# Machine-learning estimates for possibly hypothetical materials (not calculations)

BaZnW₂F₁₂ (barium zinc tungsten fluoride) (P-4b2, tetragonal) | ML-r2SCAN shifted to the HSE06 gap | direct absorption at 589 nm: 0.0 per μm
SrV₂(PO₄)₂ (C2/c, monoclinic) | ML-r2SCAN+U shifted to the HSE06 gap | direct absorption at 589 nm: 0.0 per μm
CsAgCdS₂ (cesium silver cadmium sulfide) (Cmme, orthorhombic) | ML-r2SCAN+rVV10 shifted to the HSE06 gap | direct absorption at 589 nm: 0.0 per μm
Ti2PS10 (P21212) | ML-r2SCAN+rVV10 shifted to the HSE06 gap | direct absorption at 589 nm: 1.8 per μm
K₂NbO₃F (I4mm, tetragonal) | ML-r2SCAN shifted to the HSE06 gap | direct absorption at 589 nm: 0.0 per μm
SnIr₂Se₄ (tin iridium selenide) (Fd-3m, cubic) | ML-r2SCAN shifted to the HSE06 gap | direct absorption at 589 nm: 27.2 per μm
KZn(BH₄)₃ (P2₁/c, monoclinic) | ML-r2SCAN shifted to the HSE06 gap | direct absorption at 589 nm: 0.0 per μm
K3Ca2PbF9 (P-3m1) | ML-r2SCAN shifted to the HSE06 gap + spin-orbit coupling | direct absorption at 589 nm: 0.0 per μm
CeMgFeSnO₆ (Pc, monoclinic) | ML-r2SCAN+U shifted to the HSE06 gap | direct absorption at 589 nm: 0.1 per μm
NpIn₃As₃ (neptunium indium arsenide) (R-3, rhombohedral) | ML-r2SCAN shifted to the HSE06 gap | direct absorption at 589 nm: 29.0 per μm
Be₂PN₃ (Cmcm, orthorhombic) | ML-r2SCAN shifted to the HSE06 gap | direct absorption at 589 nm: 0.0 per μm
MgAgPS₄ (I-4, tetragonal) | ML-r2SCAN+rVV10 shifted to the HSE06 gap | direct absorption at 589 nm: 0.0 per μm